# Learned estimates of DFT results for known or invented materials (not calculations)

Nb$_2$Zn$_3$Fe$_2$Pd [#119] by ML-DFT-r2SCAN → imaginary dielectric function ε$_2$ (interband only) at 0.75 eV 47.4
PdPt$_6$Si$_3$ [#1] by ML-DFT-r2SCAN → imaginary dielectric function ε$_2$ (interband only) at 0.75 eV 48.4
BaSrLa$_2$Ir [#123] by ML-DFT-r2SCAN → imaginary dielectric function ε$_2$ (interband only) at 0.75 eV 34.7
Sb2Te3 [R-3m] by ML-DFT-r2SCAN → imaginary dielectric function ε$_2$ (interband only) at 0.75 eV 25.5
Ga$_3$Ni$_3$RhAu$_9$ [#2] by ML-DFT-r2SCAN → imaginary dielectric function ε$_2$ (interband only) at 0.75 eV 55
Pd$_{14}$AgBi [#12] by ML-DFT-r2SCAN → imaginary dielectric function ε$_2$ (interband only) at 0.75 eV 76
CaIn4Ga2 [P4/nbm] by ML-DFT-r2SCAN → imaginary dielectric function ε$_2$ (interband only) at 0.75 eV 37.2
Fe$_4$Rh$_3$Ir$_9$ [#223] by ML-DFT-r2SCAN → imaginary dielectric function ε$_2$ (interband only) at 0.75 eV 118
SmTh3Cd2Rh3 [Cmcm] by ML-DFT-r2SCAN → imaginary dielectric function ε$_2$ (interband only) at 0.75 eV 57
Pt$_6$CuSi [#225] by ML-DFT-r2SCAN → imaginary dielectric function ε$_2$ (interband only) at 0.75 eV 56
GeCoGa$_2$ [#1] by ML-DFT-r2SCAN → imaginary dielectric function ε$_2$ (interband only) at 0.75 eV 32.5
Ti$_3$CS$_3$ [#11] by ML-DFT-r2SCAN → imaginary dielectric function ε$_2$ (interband only) at 0.75 eV 15.4
Gd$_{12}$V$_6$C$_3$S$_{13}$ [#42] by ML-DFT-r2SCAN → imaginary dielectric function ε$_2$ (interband only) at 0.75 eV 20.4
PbY$_3$S$_4$ [#47] by ML-DFT-r2SCAN → imaginary dielectric function ε$_2$ (interband only) at 0.75 eV 8.1
MoRhPt [#44] by ML-DFT-r2SCAN → imaginary dielectric function ε$_2$ (interband only) at 0.75 eV 48.0
SrCu3Sb2 [C2/m] by ML-DFT-r2SCAN → imaginary dielectric function ε$_2$ (interband only) at 0.75 eV 17.3